Approximate values from a learned model for possibly hypothetical materials (not calculations).

We ran ML-r²SCAN on CaP3 [C2/m] and found that its upper limit of the phonon spectrum is 476 cm-1.

When SrRhTiO6 [P312] is calculated with ML-r²SCAN, the upper limit of the phonon spectrum is 704 cm-1.

When Ra2Y(BO3)2Br [P21/m] is calculated with ML-r²SCAN, the upper limit of the phonon spectrum is 1396 cm-1.

We ran ML-r2SCAN+rVV10 on Hg2NaCl5 [P21/m] and found that its upper limit of the phonon spectrum is 344 cm-1.

When Ag2Al2Cs2Te3Se2 [P21] is calculated with ML-r2SCAN+rVV10, the upper limit of the phonon spectrum is 380 cm-1.

We ran ML-r2SCAN+U+rVV10 on Rb3MnCl5 [I4/mcm] and found that its upper limit of the phonon spectrum is 327 cm-1.

We ran ML-r2SCAN+rVV10 on W3MoSe8 [P-6m2] and found that its upper limit of the phonon spectrum is 344 cm-1.

We ran ML-r2SCAN+rVV10 on Ag3RbGe5SeS6 [C2/c] and found that its upper limit of the phonon spectrum is 373 cm-1.

We ran ML-r²SCAN on Nb2SrO6 [C2/c] and found that its upper limit of the phonon spectrum is 903 cm-1.

We ran ML-r²SCAN on ZnPt2 [Pnma] and found that its upper limit of the phonon spectrum is 219 cm-1.

When ordered Bi2Se1.5Te1.5 [Pmc21] is calculated with ML-r2SCAN+rVV10, the upper limit of the phonon spectrum is 174 cm-1.

When Gd4Cd3S9 [R3] is calculated with ML-r²SCAN, the upper limit of the phonon spectrum is 338 cm-1.

We ran ML-r2SCAN+rVV10 on AgLaBaTe3 [Cmcm] and found that its upper limit of the phonon spectrum is 158 cm-1.

We ran ML-r²SCAN on RbPO2NH [R-3] and found that its upper limit of the phonon spectrum is 3332 cm-1.

We ran ML-r²SCAN on MgSeO4 [P2/c] and found that its upper limit of the phonon spectrum is 865 cm-1.

We ran ML-r²SCAN on tetragonal GdC2 and found that its upper limit of the phonon spectrum is 1700 cm-1.

When LiLuHfO4 [Pnma] is calculated with ML-r²SCAN, the upper limit of the phonon spectrum is 768 cm-1.

When Cr10TiU3Ge7 [C2/m] is calculated with ML-r²SCAN, the upper limit of the phonon spectrum is 292 cm-1.

When Li2S2O8 [P-1] is calculated with ML-r²SCAN, the upper limit of the phonon spectrum is 1349 cm-1.

When SbOI [P4/nmm] is calculated with ML-r2SCAN+rVV10, the upper limit of the phonon spectrum is 570 cm-1.

We ran ML-r²SCAN on P3N5 [P21/c] and found that its upper limit of the phonon spectrum is 1526 cm-1.

We ran ML-r²SCAN on In2BaO4 [P21/c] and found that its upper limit of the phonon spectrum is 661 cm-1.

When Cs6Ti2TeF18 [Pc] is calculated with ML-r²SCAN, the upper limit of the phonon spectrum is 652 cm-1.

We ran ML-r2SCAN+rVV10 on AtSF3 [P212121] and found that its upper limit of the phonon spectrum is 727 cm-1.